ML estimates for real and hypothetical materials (not simulated directly)

[ML-DFT-r2SCAN] MgCoPt2C (P4/mmm, no. 123): absorption of a small sphere in water (400 to 700 nm) = 16.1 μm²/μm³
[ML-DFT-r2SCAN] MgRhIrGe (C2/m, no. 12): elastic constant (C12) = 146 GPa
[ML-DFT-r2SCAN] Ni8PdIn2 (Immm, no. 71): states at the Fermi level = 0.95 per eV per atom
[ML-DFT-r2SCAN] Zr6Al2Cu2Sn3Ir9 (P2): resistivity times mean free path along best axis = 19.9 ×10⁻¹⁶ Ω m²
[ML-DFT-r2SCAN] BPO3 (P21/c, no. 14): r2SCAN gap without the coupling = 4.81 eV
[ML-r2SCAN shifted to the HSE06 gap] MgSc2ZrO6 (R3, no. 146): Abbe number = 41.4
[ML-DFT-r2SCAN] Ba3BiTa2O9 (Fmm2, no. 42): cohesive energy with spin-orbit coupling = 6.12 eV/atom
[ML-DFT-r2SCAN] SrMnOSe (P21, no. 4): widest phonon gap = 135 cm-1